Compound; Symmetry; System; Functional; Remark; (+/0) CTL above the VBM [eV]
ZnGeAs2; I-42d, tetragonal; Zn-site Al; ML-DFT-HSE06; further charges may be stable; 1.07
Cd2GeAs4; Pnma; O on As's site; ML-DFT-HSE06; further charges may be stable; 0.47
GaSi4As; P63mc, hexagonal; Si-site C; ML-DFT-HSE06; further charges may be stable; 0.01
Mg2GeO4; Imma, orthorhombic; Ge vacancy; ML-DFT-HSE06; further charges may be stable; 1.41